Estimates from a network trained on simulations for real and hypothetical materials (not first-principles results).

Calculations on P21/c MoO2(10-1) on P42/mnm SnO2(101) with ML-r²SCAN+rVV10 with HSE06 band edges (remark: this method failed a lab check) yield an electron barrier of 0.02 eV.
With ML-r²SCAN, we obtain for a pair of Ga_Sc and Sc_Ga antisite defects in Al$_5$Ga$_2$Sc$_4$ (No. 10) (charge: 0) an energy to exchange two nearby atoms of 1.91 eV.
Calculations on the (211) face of Ru$_2$Co$_6$Ga$_7$Gd$_3$ (No. 229) with ML-r²SCAN yield a surface energy of 1.67 J/m².
With ML-r²SCAN, we obtain for the Va$_{\mathrm{O}}^{×}$ defect in Cu$_3$SO$_4$ (No. 12) (O-rich chemical potentials) a defect formation energy of 2.55 eV.